Machine-learning estimates for materials that may not exist (not calculations):

We ran ML-r2SCAN+U+rVV10 on a (100) slab of Li4MgCl6 (P4/mnc) and found that its E_vac − E_VBM is 7.69 eV.
We ran an ML model of a dielectric-dependent hybrid + SOC on the BiScO3/Ba0.5Pb0.5Zr0.5Sn0.5O3 heterojunction on SrTiO3(001) (remark: this method failed a lab check) and found that its conduction-band edge of Ba0.5Pb0.5Zr0.5Sn0.5O3 above that of BiScO3 is 0.13 eV.